Machine-learning estimates, not calculations

* rutile tin(IV) oxide, Pdᵢ migration, q = 0: ML-HSE06 migration barrier 0.35 eV
* gallium monophosphide (GaP), Zrᵢ migration, q = +2: ML-r2SCAN migration barrier 1.66 eV
* In2O3 in Ia-3, Se migration by the interstitial mechanism, bixbyite, charge +2: surrogate r2SCAN migration barrier 1.34 eV
* GeO2 in P42/mnm, Cr migration by the interstitial mechanism, rutile, charge +1: surrogate r2SCAN migration barrier 0.58 eV
* cadmium(II) telluride (CdTe), diffusion of the Si_Cd-V_Cd complex, q = -2: ML-estimated r2SCAN migration barrier 1.64 eV
* fluorite-type nickel disilicide, diffusion of the Fe_Ni-V_Ni complex: ML-predicted r2SCAN migration barrier 3.88 eV
* tetragonal zirconium(IV) oxide, Bᵢ migration, q = -1: ML-estimated r2SCAN migration barrier 1.63 eV
* aluminium arsenide (AlAs), Laᵢ migration, q = +1: ML-predicted HSE06 migration barrier 1.5 eV
* bulk 2H-moly disulfide, Iᵢ migration, q = -1: ML-r2SCAN migration barrier 1.06 eV
* zinc monoxide (ZnO), Ptᵢ migration, q = +2: ML-estimated r2SCAN migration barrier 1.35 eV
* elemental silicon (Si), vacancy-mediated vanadium diffusion on the Si sublattice, q = +1: ML-r2SCAN migration barrier 1.6 eV
* corundum aluminum(III) oxide, diffusion of the Re_Al-V_Al complex, q = +1: surrogate r2SCAN migration barrier 3.19 eV
* β-gallium sesquioxide, Bᵢ migration, q = +1: ML-predicted r2SCAN migration barrier 1.19 eV
* tetragonal strontium titanium trioxide, Alᵢ migration, q = +1: ML-r2SCAN migration barrier 1.17 eV
* germanium (Ge), Auᵢ migration, q = +1: ML-predicted r2SCAN migration barrier 0.17 eV
* cuprite red copper oxide, Asᵢ migration, q = +1: ML-r2SCAN migration barrier 0.71 eV
* ZnS in F-43m, Br migration by the interstitial mechanism, zinc-blende, charge +1: ML-estimated r2SCAN migration barrier 0.66 eV
* Si3N4 in P63/m, Zr migration by the interstitial mechanism, β-phase, charge +4: ML-HSE06 migration barrier 0.71 eV
* SiC in F-43m, Cl migration by the vacancy mechanism, 3C, on Si's site, paired with a vacancy of Si, charge -1: estimated HSE06 migration barrier 4.88 eV
* rutile titanium(IV) oxide, Crᵢ migration, q = +2: surrogate r2SCAN migration barrier 1.6 eV
* zinc telluride (ZnTe), Heᵢ migration, q = 0: surrogate HSE06 migration barrier 0.7 eV
* gallium monoarsenide (GaAs), Luᵢ migration, q = +3: surrogate r2SCAN migration barrier 1.61 eV
* orthorhombic yttrium(III) fluoride, diffusion of the S_F-V_F complex, q = -2: surrogate HSE06 migration barrier 2.29 eV
* BAs in F-43m, Hf migration by the interstitial mechanism, zinc-blende, charge +2: ML-estimated HSE06 migration barrier 2.47 eV
* bixbyite scandium sesquioxide, Taᵢ migration, q = +5: estimated r2SCAN migration barrier 2.69 eV
* wurtzite beryllium monoxide, Gaᵢ migration, q = +1: ML-predicted HSE06 migration barrier 0.81 eV
* CaF2 in Fm-3m, Ta migration by the interstitial mechanism, fluorite-type, charge +5: ML-predicted r2SCAN migration barrier 3.34 eV
* zircon-type ZrSiO₄, Nbᵢ migration, q = +3: estimated r2SCAN migration barrier 0.56 eV
* SiO2 in P3221, F migration by the vacancy mechanism, α-quartz, on O's site, paired with a vacancy of O, charge +3: ML-predicted r2SCAN migration barrier 3.31 eV
* orthorhombic disilicon dinitride oxide, Wᵢ migration, q = 0: surrogate r2SCAN migration barrier 0.89 eV
* polar orthorhombic hafnium(IV) oxide, diffusion of the Te_O-V_O complex, q = +2: ML-predicted r2SCAN migration barrier 2.47 eV
* rock-salt titanium(IV) carbide, diffusion of the As_Ti-V_Ti complex: estimated r2SCAN migration barrier 4.87 eV